compound, space group, case, theory, remark, result
Mg2NbN3, C2/c, "F on N's site, in the growth that favours it most", ML-r2SCAN with HSE06 band edges, further charges may be stable, ΔH_f (E_F = E_VBM + E_g/2) 0.34 eV
"Si–Ta–B–O–N glass (16.1 at.% Si, 11.2 at.% Ta, 7.7 at.% B, 51.3 at.% O and 13.6 at.% N)", -, -, ML-r2SCAN+rVV10, a learned potential made the glass, formation energy E_f -2.44 eV/atom
ordered ZrZnIn0.5Al0.5, P-6m2, -, ML-r²SCAN, -, formation energy per atom -0.43 eV/atom
ordered Rb2AgSb0.5P0.5, Amm2, -, ML-r2SCAN+rVV10, -, shear modulus of elasticity 9.7 GPa
InAsSe glass (atomic ratio In:As:Se = 7:33:60), -, -, ML-r2SCAN+rVV10, a learned potential made the glass, elastic modulus (E) 17.5 GPa
Sr2PbO2Se2, C2/m, "(11-1)-oriented surface, from the bulk band edges", ML-r²SCAN, -, E_vac − E_VBM 4.79 eV
RbHgAlSe3, P21/c, (100)-oriented surface, ML-r²SCAN, -, specific surface energy 0.15 J/m2
Ag3CoPd3O8, C2/m, -, ML-r2SCAN+U, -, intraband plasma frequency 1.39 eV
CuZn(110)/TiC(001) stack, -, -, ML-r2SCAN+rVV10, this method failed a lab check, interfacial work of separation 2.17 J/m2
SrNi2BRhO8, P-1, -, ML-r2SCAN+U, without LO-TO splitting, highest-frequency Γ mode without LO–TO splitting 1059 cm-1
Na2MgBr4, Pbam, -, ML-r²SCAN, -, static dielectric constant ε_0 7.9
Sr2MgO2Br2, C2/m, -, ML-HSEsol, -, static dielectric constant ε_0 10.6
LiGd14Ta6Cu7O43, Cm, -, ML-r²SCAN, -, bulk modulus B_0 150 GPa
Cs3Cr2I9, P63/mmc, -, ML-r2SCAN+U+rVV10, -, shear modulus of elasticity 6.8 GPa
VB2(10-12)/NaBr(100) contact, -, -, ML-r2SCAN+rVV10 with HSE06 band edges, this method failed a lab check, electron barrier height 1.18 eV
TeO3(01-12)/CuInSe2(110) heterojunction, -, -, ML-r2SCAN+rVV10 with HSE06 band edges, -, VBM of TeO3 relative to CuInSe2 -2.48 eV
BeZnB2H12C2, P-1, -, ML-r2SCAN+rVV10, -, hole effective mass 3.3 m_e
Na2PaSe3, C2/m, (010)-oriented surface, ML-r2SCAN+rVV10, -, specific surface energy 0.58 J/m2
bilayer ScPSe4, -, -, ML-r2SCAN+rVV10, this method failed a lab check, work of adhesion 0.249 J/m2
Fm-3m YSb(100) on R-3m AgScO2(01-12), -, -, ML-r2SCAN+rVV10, this method failed a lab check, interfacial work of separation 0.97 J/m2
ThTe11Ru6Pt, P212121, -, ML-r2SCAN+rVV10, -, electron band mass 1.21 m_e
Mg2ZnAl, Cm, -, ML-r²SCAN, -, formation energy per atom -0.01 eV/atom
K2Al2O(OH)6, C2/m, -, ML-r²SCAN, -, hole effective mass 10.7 m_e
Sc18Sb2P4AuO2, Imm2, (013)-oriented surface, ML-r²SCAN, -, workfunction 3.35 eV